Machine-learning estimates, not calculations

| Crystal | System | Method | Complex binding energy (As(Hf)^+1 + P(Hf)^+1 -> (As(Hf)–P(Hf))^+2, positive if bound) [eV] |
|---|---|---|---|
| monoclinic HfO2 | complex of As on the Hf site and P on the Hf site | ML-predicted DFT-HSE06 | 0.57 |